# Properties predicted by machine learning for materials that may not exist (not calculations)

Task: estimate the ML-DFT-HSE06 result for CuZn2YO4 [I-4].
Answer: estimated band gap 1.49 eV

Task: estimate the ML-r2SCAN+rVV10 result for the (311) surface of Cs2PbNp2Se6 [C2/m].
Answer: surface energy 0.39 J/m²